Machine-learning estimates, not calculations

{"formula": "C40 NbGe2 (10-10) on monoclinic Ta2Se3 (10-1)", "xc": "estimated r2SCAN+rVV10", "interfacial work of separation [J/m²]": 1.33}
{"formula": "I4/mmm TiGa3(001) on Pm-3m SrTiO3(110)", "xc": "estimated r2SCAN+rVV10", "remark": "this method failed a lab check: work of separation", "interfacial work of separation [J/m²]": 1.63}